Learned estimates of DFT results for possibly hypothetical materials (not calculations).

monoclinic AuGa2Ho4Si2 in C2/m, monoclinic by ML-r2SCAN meta-GGA (remark: 4f levels left out) → estimated band gap 0.0 eV
melt-quenched amorphous P2O5-B2O3-SiO2 (34.7 mol% SiO2 and 19 mol% B2O3, balance P2O5) by ML-r2SCAN meta-GGA (remark: a learned potential made the glass) → static dielectric constant 4.4
trigonal Ti6N in P-31m, trigonal, (2-1-11) surface by ML-r2SCAN meta-GGA → adsorption energy of F by r2SCAN -3.2 eV
orthorhombic AlNbZrHf in Amm2, orthorhombic, (001) surface by ML-r2SCAN meta-GGA → work function 3.9 eV
RhSi–4H-SiC (0001) interface by ML-r²SCAN with HSE06 band edges (remark: this method failed a lab check) → electron barrier 1.6 eV
tetragonal Pd3Os3Be2Sc4Mg4 in I4mm, tetragonal, (112) surface by ML-r2SCAN meta-GGA → work function 3.7 eV
orthorhombic AuSbS3 in Pbcm, orthorhombic, Au-site Mg (Mg_Au) by ML-r²SCAN+rVV10 with HSE06 band edges (remark: further charges may be stable) → transition level above valence band (0/-1) 0.1 eV
TiN(001) on CaCO3(10−14) (calcite structure) by ML-r²SCAN+rVV10 with HSE06 band edges → electron barrier 2.2 eV
orthorhombic Ba4GeO3 in Cmcm, orthorhombic, (113) surface by ML-RPBE → adsorption energy of N by RPBE 0.0 eV
monoclinic NHF4 in P21/c, monoclinic, neutral F monovacancy (V_F), at the F-rich extreme by ML-r²SCAN+rVV10 → formation energy 2.5 eV
rhombohedral VIn2YO6 in R3, rhombohedral by ML-r²SCAN+U → hole mass 9 m_e
orthorhombic MgGeOSe in Pnma, orthorhombic by ML-r²SCAN and r²SCAN+rVV10 → static dielectric constant 16